All results below come from a machine-learned surrogate that estimates what the named method would give; none is a calculation or measurement. Some random noise has been added.

In the ML-predicted hybrid DFT (HSE06) description of a complex of one vacancy and four As on adjoining lattice sites in diamond cubic silicon after capturing a single Sc interstitial, the trap binding energy (last interstitial only, all species neutral, positive if trapped) is 2.6 eV.
System: the Nᵢ–Coᵢ pair in wurtzite beryllia (No. 186); functional: ML-predicted hybrid DFT (HSE06); binding energy E_b (energy cost of separating the pair) for neutral pair from neutral constituents: about 6.4 eV.
The value we adopt for the ML-predicted hybrid DFT (HSE06) complex binding energy for neutral pair from neutral constituents (> 0 is attractive) of a defect pair of the H interstitial and Pd at the B position in h-boron nitride is about 3.5 eV.
The table lists the ML-predicted DFT (r2SCAN) best-site segregation energy for the H_i defect where PtSi meets Ge(110) (remark: an idealized interface) as -0.9 eV.
ML-predicted hybrid DFT (HSE06) binding energy Eb for neutral pair from neutral constituents (isolated defects minus complex) for a Pt–Ru defect pair (Pt_{Ge}–Ru_{i}) in zinc-blende Si0.5Ge0.5 (F-43m, ordered mixed crystal): 1.52 eV.
According to ML-predicted DFT (r2SCAN), the work of separation after relaxation for the CuAu(101)/NaF(001) (rock salt type) interface after the addition of 1/3 ML of N (remark: not checked against measurements) equals 0.1 J m-2.
The short answer is that the ML-predicted hybrid DFT (HSE06) complex binding energy for neutral defects (energy released on pairing) for a Na interstitial complexed with Nb on a lattice site in diamond cubic Si (Fd-3m) is 1.4 eV.
The ML-predicted hybrid DFT (HSE06) prediction for the neutral-interstitial binding energy of interstitial Ti added to the In2V complex in α-Ge is about 1.7 eV.
We report the ML-predicted hybrid DFT (HSE06) binding energy (positive if they attract) (between neutral defects) for Na on Si's site next to interstitial Na in zinc-blende SiGe (F-43m, an ordered alloy) as 1.88 eV.
ML-predicted DFT (r2SCAN) interface segregation energy for the S-on-Si substitution in the interfacial region of a-TiO2/Si(001) (remark: an idealized interface; a learned potential made the glass): -3.1 eV.
For a system consisting of an extra Fe atom between lattice sites added to a cluster of four Al substituted next to a vacancy in diamond-cubic Ge (Fd-3m), the ML-predicted hybrid DFT (HSE06) incremental binding energy (separate cluster and interstitial minus the combined complex, all neutral) is about 2.31 eV.
Applied to the P_Si substitutional defect at the boundary between Si(001) and a film of PdGe (remark: an idealized interface), ML-predicted DFT (r2SCAN) gives the energy of segregation (dopant at the optimal interface site minus dopant in the semiconductor) as -0.7 eV.
